Surrogate-model predictions for materials that may not exist (not first-principles results):

| formula | space group | case | method | result |
|---|---|---|---|---|
| RaPdTeO6 | P312 | - | ML-DFT-r2SCAN | predicted dE_g^dir/d ln V -2.3 eV |
| Zr$_{20}$Sn$_9$Pt$_3$O$_4$ | P6$_3$/mcm | - | ML-DFT-r2SCAN | second-order elastic constant C$_{33}$ 239 GPa |
| Hf$_3$As$_4$P$_2$Se$_{18}$ | P-1 | - | ML-r2SCAN+rVV10 | Poisson coefficient 0.28 |
| Ir3Ge2Sb | Pnma | - | ML-r2SCAN+rVV10 | mass density 14 g/cm^3 |
| Rb2Sc6Ni2As5 | I4/mmm | - | ML-DFT-r2SCAN | second-order elastic constant C$_{33}$ 67 GPa |
| RbCo(CrO$_4$)$_2$ | P-1 | - | ML-r2SCAN+U shifted to the HSE06 gap | direct-transition absorption onset at α = 10 × 10⁴ cm⁻¹ 3.3 eV |
| Ga$_3$ZrO$_6$ | Pc | - | ML-DFT-r2SCAN | ⟨ω$_{ph}$⟩ 360 1/cm |
| Hf$_2$TaCo$_2$ | Immm | - | ML-DFT-r2SCAN | interband ε$_2$ averaged over 800–2500 nm 46 |
| PdVPt$_6$ | P4/mmm | - | ML-DFT-r2SCAN | real part of the dielectric constant at a wavelength of 633 nm -19 |
| Mo$_3$Br$_{12}$Cl$_2$ | C2 | - | ML-r2SCAN+U shifted to the HSE06 gap | direct-transition absorption onset at α = 1 × 10⁴ cm⁻¹ 1.1 eV |
| Ac2MgO4 | P63mc | - | ML-DFT-r2SCAN | second-order elastic constant C$_{33}$ 164 GPa |
| CsCd$_2$CrF$_8$ | Cmmm | - | ML-r2SCAN+U | VB1–VB2 splitting in the spin channel of the VBM 0.05 eV |
| SrPbI$_2$F$_2$ | P2$_1$/m | - | ML-r2SCAN+rVV10 | maximum longitudinal phonon frequency at the Gamma point 356 1/cm |
| Y6AuBi2 | P-62m | - | ML-r2SCAN+rVV10 | σ$_{abs}$/V for a small spherical nanoparticle in water at λ = 700–1350 nm 6.2 μm²/μm³ |
| V$_4$W$_5$Cr | P4/mmm | - | ML-DFT-r2SCAN | luminous transmittance of a 10 nm thick film 17 % |
| La$_2$IrSb$_3$ | Cm | - | ML-DFT-r2SCAN | second-order elastic constant C$_{13}$ 46 GPa |
| MnCrO$_3$(TeO$_3$) | P2$_1$ | - | ML-r2SCAN+U+rVV10 | μ$_{0M}$ 0.29 T |
| W$_2$Se$_3$S$_4$ | C2 | - | ML-r2SCAN+rVV10 shifted to the HSE06 gap | static refractive index n(0) 3.0 |
| SrCaAu3 | Cmcm | - | ML-DFT-r2SCAN | first (lowest) plasmon energy 8 eV |
| Li$_2$CuVCl$_6$ | P-3m1 | - | ML-r2SCAN+U+rVV10 | in-plane (ab) electron effective mass 2.3 m_0 |
| La3TaAs3NCl16O8 | P1 | - | ML-DFT-r2SCAN | tensile modulus 16 GPa |
| SrCdPH | R-3m | - | ML-DFT-r2SCAN | c-axis hole mass m$_h$,c 2.0 m_0 |
| Ta$_8$MoBi$_2$ | C2/m | - | ML-DFT-r2SCAN | D(E$_F$) 0.7 per eV per atom |
| CrHgOsRuF$_{12}$ | Cmce | T = 300 K | ML-r2SCAN+U | constant-volume heat capacity 2.4 MJ/(m³ K) |
| ThMg2CrTeO9 | P1, no. 1 | - | ML-r2SCAN+rVV10 shifted to the HSE06 gap | static refractive index n(0) 2.0 |
| Sr$_{36}$Bi$_{12}$H$_{11}$ | P4/mmm | - | ML-DFT-r2SCAN | volume 32 Å3/atom |
| Cs$_2$Mn$_3$Te$_4$ | Ibam | - | ML-r2SCAN+rVV10 | largest gap in the phonon spectrum 22 1/cm |
| Mg$_3$Cu$_2$AgAl$_3$ | P-62m | - | ML-DFT-r2SCAN | imaginary part of the dielectric constant due to interband transitions at 1.5 eV 34 |
| NiRh$_3$Ru$_4$ | Pmmm | - | ML-DFT-r2SCAN | heat of formation with spin-orbit effects included 0.1 eV atom⁻¹ |
| K2CoV2O7 | P-421m | - | ML-DFT-HSE06 | predicted direct band gap 3.7 eV |
| CuS$_6$F$_2$(012) surface | P-1 | - | ML-r2SCAN+rVV10 | occupied surface-state energy referenced to the valence band top 0.14 eV |
| CaYPdBa | Amm2 | - | ML-DFT-r2SCAN | spectral reflectance R(λ) at 650 nm 59 % |